Values estimated by a neural network for known or invented materials (not first-principles results)

| Formula | Space group | System | Theory | Remark | Result |
|---|---|---|---|---|---|
| Ag | - | Hf in dilute solid solution | ML-r2SCAN | - | heat of solution from its element 0.55 eV |
| MgCu2AgS4 | #121 | - | ML-r2SCAN | - | energy of formation -0.50 eV per atom |
| PtZrSe4 | #44 | (010)-oriented surface | ML-r2SCAN+rVV10 | - | surface energy 0.29 J/m² |
| GaNdBaO4 | #19 | Ge replacing Ga, in the growth regime where the defect forms most readily | ML-r2SCAN with HSE06 band edges | further charges may be stable | formation energy with Fermi level in mid gap -0.17 eV |
| glassy As11S89 (at.%) | - | - | ML-r2SCAN with HSE06's shift | a learned potential made the glass; this method failed a lab check | predicted Tauc gap 2.39 eV |
| amorphous Si91N9 oxynitride with 29% N | - | - | ML-r2SCAN+rVV10 | a learned potential made the glass | formation energy -2.23 eV/atom |
| La16Au15In16 | I-43m | neutral In vacancy, In-rich | ML-r2SCAN | - | defect formation energy 1.87 eV |
| amorphous Sb27Te35Se38 | - | - | ML-r2SCAN with HSE06's shift | a learned potential made the glass; this method failed a lab check | predicted Tauc gap 0.80 eV |
| MgPd(110)/copper(100) | - | - | ML-r2SCAN+rVV10 | this method failed a lab check | work of separation 2.78 J/m² |
| titanium aluminide (101) coating on Zr-terminated calcium zirconate (010) | - | - | ML-r2SCAN+rVV10 | this method failed a lab check | work of separation 1.70 J/m² |
| Cd0.0625Mg0.9375Se/In0.1875Al0.8125As0.75Sb0.25 heterostructure on a (001) InP substrate | - | - | ML-HSE06+SOC | this method failed a lab check | hole barrier from the first layer into the second -1.76 eV |
| film of Hf5Si3 on silicon(110), with Zn segregation | - | - | ML-r2SCAN | - | interface energy 0.94 J/m² |
| HfTe4Mo2Se5 | #5 | - | ML-r2SCAN+rVV10 | - | predicted band gap 0.70 eV |
| Li3YS3 | R-3 | - | ML-HSE06 | - | predicted band gap 3.93 eV |
| glassy Si0.65La0.35O1.327N0.332 | - | - | an ML model of a learned potential | - | density 4.09 g/cm³ |
| Gd3NbO7(010)/BaAgSb(10-10) heterojunction | - | - | ML-r2SCAN+rVV10 with HSE06 band edges | 4f levels left out | valence offset (film less substrate) -3.41 eV |
| AgLa3Cl10 | #64 | - | ML-r2SCAN | - | energy of formation -2.45 eV per atom |
| Cu2PtMg6 | #71 | (012)-oriented surface | ML-r2SCAN | - | work function 3.70 eV |
| Ca4Sc4Al3Ni2Au3 | R-3m | - | ML-r2SCAN | - | resistivity at 300 K 80 μΩ cm |
| Re2P on AlN(000-1) | - | - | ML-r2SCAN with HSE06 band edges | this method failed a lab check | electron barrier 2.32 eV |
| Al2Li2Ge2Se15S5 | #156 | - | ML-r2SCAN | - | shear modulus 10.3 GPa |
| glassy (Al2O3)0.399(ZrO2)0.49(BaO)0.112 | - | - | ML-r2SCAN+rVV10 | a learned potential made the glass | density 4.28 g/cm³ |
| InCa2NaSi2 | #62 | (310)-oriented surface, from the bulk band edges | ML-HSE06 | - | ionization potential 3.21 eV |
| sodium tantalate/La0.5Y0.5LuO3 heterostructure on a (001) LaScO3 substrate | - | - | an ML model of a dielectric-dependent hybrid+SOC | this method failed a lab check | electron barrier from the first layer into the second 2.96 eV |